Neural-network predictions for materials that may not exist (not first-principles results):

ML-r2SCAN+rVV10 with HSE06 band edges predicts that Fm-3m KBr(100) on R-3c Ga2O3(10-11) has a valence band offset (KBr relative to Ga2O3) of 1.1 eV.
ML-r2SCAN+rVV10 with HSE06 band edges gives FeP2(101) (Pnnm) with a Cu3VSe4(110) (P-43m) overlayer, lattice match 2 a valence band offset (Cu3VSe4 relative to FeP2) of 0.0 eV.
ML-r2SCAN+rVV10 with HSE06 band edges gives SiC(100) (F-43m) with a Cu2ZnGeS4(001) (I-42m) overlayer a valence band offset (Cu2ZnGeS4 relative to SiC) of 0.7 eV.
ML-r2SCAN+rVV10 with HSE06 band edges gives BaTiF6(10-10) (R-3m) with a BeS(110) (F-43m) overlayer a valence band offset (BeS relative to BaTiF6) of 4.7 eV.
ML-r2SCAN+rVV10 with HSE06 band edges predicts that SnSe2(0001) (P-3m1) with a Tm2O2S(0001) (P-3m1) overlayer (remark: 4f levels left out) has a valence band offset (Tm2O2S relative to SnSe2) of 0.5 eV.
ML-r2SCAN+rVV10 with HSE06 band edges gives CdP2(100) (Pna2_1) with a V2O5(001) (P2_1/m) overlayer a valence band offset (V2O5 relative to CdP2) of -2.0 eV.
ML-r2SCAN+rVV10 with HSE06 band edges gives NaBr(110) (Fm-3m) with a TbN(100) (Fm-3m) overlayer (remark: 4f levels left out) a valence band offset (TbN relative to NaBr) of 3.0 eV.
ML-r2SCAN+rVV10 with HSE06 band edges predicts that Ge(110) (Fd-3m) with an AlN(11-20) (P6_3mc) overlayer has a valence band offset (AlN relative to Ge) of -3.1 eV.
ML-r2SCAN+rVV10 with HSE06 band edges predicts that Sb2S3(100) (Pnma) with an AlGaN2(010) (Pmc2_1) [wurtzite (10-10)] overlayer has a valence band offset (AlGaN2 relative to Sb2S3) of -1.1 eV.
ML-r2SCAN+rVV10 with HSE06 band edges gives P-3m1 BaMg2Bi2(0001) on F-43m YPtSb(100) a valence band offset (BaMg2Bi2 relative to YPtSb) of -0.5 eV.
ML-r2SCAN+rVV10 with HSE06 band edges predicts that CdS(11-20) (P6_3mc) with a Ba2ZnO3(001) (C2/c) overlayer has a valence band offset (Ba2ZnO3 relative to CdS) of -0.3 eV.
ML-r2SCAN+rVV10 with HSE06 band edges gives TiO2(100) (P4_2/mnm) with a KYS2(10-14) (R-3m) overlayer a valence band offset (KYS2 relative to TiO2) of 1.9 eV.
ML-r2SCAN+rVV10 with HSE06 band edges gives P-3m1 MgBr2(0001) on Fm-3m MgO(100) a valence band offset (MgBr2 relative to MgO) of -1.7 eV.
ML-r2SCAN+rVV10 with HSE06 band edges predicts that RbLaO2(10-14) (R-3m) with a CaZn2As2(0001) (P-3m1) overlayer has a valence band offset (CaZn2As2 relative to RbLaO2) of 2.5 eV.
ML-r2SCAN+rVV10 with HSE06 band edges gives BaMg2P2(0001) (P-3m1) with a TlSe(110) (I4/mcm) overlayer a valence band offset (TlSe relative to BaMg2P2) of 0.1 eV.
ML-r2SCAN+rVV10 with HSE06 band edges predicts that MgCl2(0001) (P-3m1) with a SrS(100) (Fm-3m) overlayer has a valence band offset (SrS relative to MgCl2) of 4.1 eV.